Compound & Space group & Method & Result \\
\hline
potassium rhodium protactinium sulfide K$_3$Rh$_3$PaS$_8$ & R$\bar{3}$m, rhombohedral & ML-r2SCAN shifted to the HSE06 gap & α$_{dir}$(589 nm) 5 per μm \\
Sc$_6$Zn$_4$CoNi$_9$Sn$_2$ & P1, triclinic & ML-r²SCAN & logarithmic volume derivative of the magnetic moment 1.9 \\